Surrogate-model predictions

## Xe(111) [Fm-3m] on top of InP(111)B [F-43m]
ML-estimated r²SCAN+rVV10 results
work of separation: 0.13 J/m²